Estimates for ideal, clean interfaces

[ML-estimated r2SCAN+rVV10] Sc(0001)–rock salt-structured HfN(001) interface (remark: this method has passed no lab check, and failed one on pairs that react): work of separation = 2.8 J/m²
[ML-estimated r2SCAN+rVV10] Fm-3m Ag(110) on F-43m GaAs(100) (remark: this method failed a lab check: work of separation): work of separation = 1.4 J/m²
[ML-estimated r2SCAN+rVV10] R-3m MoB2(01-12) on Fm-3m Ir(111): work of separation = 4.1 J/m²
[ML-estimated r2SCAN+rVV10] C2/m NbTe2(20-1) on R-3 ScCl3(0001) (remark: this method failed a lab check: work of separation): work of separation = 0.2 J/m²
[ML-estimated r2SCAN+rVV10] CdCl2(0001) [R-3m]/Rb2Se(111) [Fm-3m] junction: work of separation = 0.2 J/m²
[ML-estimated r2SCAN+rVV10] InGaN2(100) [Pmc21] [wurtzite (11-20)]/Sr3Sn2O7(100) [Cmcm] junction: work of separation = 2.2 J/m²
[ML-estimated r2SCAN+rVV10] TaB2(0001) [P6/mmm]/ZrRh3(111) [Pm-3m] junction: work of separation = 5.5 J/m²
[ML-estimated r2SCAN+rVV10] NdCd(100) [Pm-3m]/InP(100) [F-43m] junction (remark: this method failed a lab check: work of separation): work of separation = 2.7 J/m²
[ML-estimated r2SCAN+rVV10] Na(110) on Mg-ended MgB2(0001) (aluminium diboride structure) (remark: this method has passed no lab check, and failed one on pairs that react): work of separation = 0.8 J/m²
[ML-estimated r2SCAN+rVV10] BeF2(01-11) [P3121]/HgCdTe2(100) [P-4m2] [zincblende (110)] junction: work of separation = 0.6 J/m²
[ML-estimated r2SCAN+rVV10] TlBr(110) [Pm-3m]/BaPdS2(110) [Cmcm] junction: work of separation = 0.5 J/m²
[ML-estimated r2SCAN+rVV10] Cmcm YSi(001) on Im-3m Ta(110): work of separation = 3.1 J/m²
[ML-estimated r2SCAN+rVV10] ZrRh3(100) [Pm-3m]/ZrTe(10-10) [P-6m2] junction: work of separation = 2.6 J/m²
[ML-estimated r2SCAN+rVV10] I41/amd YVO4(100) on R-3m GeSb2Te4(0001): work of separation = 0.3 J/m²
[ML-estimated r2SCAN+rVV10] ZrSi2(001) [Cmcm]/ZnS(110) [F-43m] junction (remark: this method failed a lab check: work of separation): work of separation = 0.9 J/m²
[ML-estimated r2SCAN+rVV10] C2/m NbTe2(20-1) on Cmc21 K2S3(110) (remark: this method failed a lab check: work of separation): work of separation = 0.3 J/m²